Machine-learning estimates, not calculations

monoclinic HfO2, lithium substituting for hafnium beside fluorine on the oxygen site | ML-predicted HSE06 (remark: shallow levels aren't counted) | ε(0/-2) − E_V: 1.5 eV
zinc-blende GaP (F-43m), Cl_P-La_Ga complex | ML-estimated HSE06 (remark: shallow levels aren't counted) | location of ε(+2/+1) above the valence band edge: 1.38 eV
wurtzite AlN, substitutional N on the Al site and one S atom in place of a host N atom on neighbouring sites | estimated HSE06 (remark: shallow levels aren't counted) | position of the +2/+1 level above the VBM: 1.31 eV
4H-SiC, Sc substituting for C as a nearest neighbour of the In_C substitutional defect | surrogate HSE06 (remark: shallow levels aren't counted) | +3/+2 level relative to the VBM: 0.09 eV
zinc-blende ZnTe, Sc_Zn substitution paired with a copper atom at an interstitial site | ML-estimated HSE06 (remark: shallow levels aren't counted) | (+2/0) level measured from the valence band maximum: 1.52 eV
α-Al2O3, Fe at an Al site next to Si at an O site | ML-predicted HSE06 (remark: shallow levels aren't counted) | ε(+2/+1) referenced to the valence band edge: 2.89 eV
fluorite CeO2, first-neighbour pair formed by F at a site normally held by O and Sc occupying one Ce site | ML-HSE06 (remark: shallow levels aren't counted) | +1/0 level relative to the VBM: 0.68 eV
Hf0.5Zr0.5O2 in hafnia's polar orthorhombic form, with Hf and Zr in alternate (001) planes, Li on Zr's site next to Sb on Zr's site | ML-predicted HSE06 (remark: shallow levels aren't counted) | 0/-2 thermodynamic level (from VBM): 1.51 eV
silicon, interstitial C next to Pd on the Si sublattice | ML-HSE06 (remark: shallow levels aren't counted) | ε(+1/0) − E_V: 0.18 eV
wurtzite GaN, interstitial Fe paired with Sc at a site normally held by Ga at nearest-neighbour distance | ML-estimated HSE06 (remark: shallow levels aren't counted) | +3/+2 charge-state transition energy above the VBM: 0.15 eV
bulk hexagonal BN, Mn on B's site next to N on B's site | ML-predicted HSE06 (remark: shallow levels aren't counted) | thermodynamic +2/+1 level above the valence band: 0.64 eV
anatase TiO2, single Ti interstitial next to a single Li interstitial | ML-HSE06 (remark: shallow levels aren't counted) | +4/+3 ionization level above the VBM: 3.25 eV
bulk 2H-WS2, complex of a Ca_W substitution and an extra, interstitial Cu atom | ML-HSE06 (remark: shallow levels aren't counted) | (0/-1) level measured from the valence band maximum: 0.21 eV
β-Ga2O3, first-neighbour pair formed by Mg substituting for Ga and substitutional Ga on the O site | estimated HSE06 (remark: shallow levels aren't counted) | (+2/0) level measured from the valence band maximum: 3.03 eV
wurtzite ZnO, one Cu atom in place of a host Zn atom and the Y_Zn substitutional defect on neighbouring sites | surrogate HSE06 (remark: shallow levels aren't counted) | +1/0 level, VBM-referenced: 2.23 eV
β-Si3N4, nearest-neighbor pair of interstitial Fe and Mn replacing a Si atom | estimated HSE06 (remark: shallow levels aren't counted) | thermodynamic +1/0 level above the valence band: 1.71 eV
rutile SnO2, chlorine on the oxygen site paired with germanium substituting for tin | estimated HSE06 (remark: shallow levels aren't counted) | transition level above valence band (+3/+2): 0.04 eV
rock-salt MgO, Fe_Mg-N_O pair | surrogate HSE06 (remark: shallow levels aren't counted) | +3/+2 level relative to the VBM: 0.07 eV
wurtzite BeO, Li at a site normally held by Be next to a vacancy left by a missing Be atom | ML-HSE06 (remark: shallow levels aren't counted) | +1/0 thermodynamic level (from VBM): 0.71 eV
hexagonal La2O3, nearest-neighbor pair of substitutional tungsten on the lanthanum sublattice and strontium at a lanthanum site | ML-predicted HSE06 (remark: shallow levels aren't counted) | location of ε(-3/-4) above the valence band edge: 4.95 eV
cubic Y2O3, substitutional N on the O site directly beside interstitial Ni | surrogate HSE06 (remark: shallow levels aren't counted) | +6/+5 charge-state transition energy above the VBM: 0.49 eV
monoclinic ZrO2 (P21/c), C on Zr's site next to W on Zr's site | ML-HSE06 (remark: shallow levels aren't counted) | (+4/+3) level measured from the valence band maximum: 0.11 eV
rhombohedral LaAlO3, nearest-neighbour configuration of Be occupying one La site and Zr substituting for La | ML-HSE06 (remark: shallow levels aren't counted) | +3/+2 level relative to the VBM: 0.12 eV
ZrSiO4 (I41/amd), nearest-neighbour pair of Ni occupying one Zr site and the Sc-on-Si substitution | ML-HSE06 (remark: shallow levels aren't counted) | -1/-2 thermodynamic level (from VBM): 1.95 eV
HfSiO4 (I41/amd), empty O lattice site with the Mn-on-Si substitution as its nearest neighbour | ML-HSE06 (remark: shallow levels aren't counted) | transition level above valence band (+2/+1): 1.77 eV
rutile GeO2 (P42/mnm), B on Ge's site next to N on O's site | ML-HSE06 (remark: shallow levels aren't counted) | transition level above valence band (-1/-2): 3 eV
zinc-blende GaAs, nearest-neighbor pair of a Be_Ga substitution and As substituting for Ga | estimated HSE06 (remark: shallow levels aren't counted) | thermodynamic charge transition level (+1/0) from the valence band: 0.71 eV
bulk 2H-MoS2, complex of one Y atom in place of a host Mo atom and the S_i defect at nearest-neighbour separation | surrogate HSE06 (remark: shallow levels aren't counted) | ε(-1/-2) − E_V: 1.03 eV
α-quartz SiO2, one N atom in an interstitial position in the first coordination shell of the Ga-on-Si substitution | ML-estimated HSE06 (remark: shallow levels aren't counted) | transition level above valence band (+1/0): 1.86 eV
bixbyite Sc2O3, complex of Nb on the Sc sublattice and Ca substituting for Sc at nearest-neighbour separation | surrogate HSE06 (remark: shallow levels aren't counted) | ε(0/-1) − E_V: 4.51 eV